A fitted model's guesses for known or invented materials:

Compound  Space group  Functional  Electron effective mass [electron masses]
Ba$_6$NSb$_3$  R$\bar{3}$  ML-r2SCAN+rVV10  0.41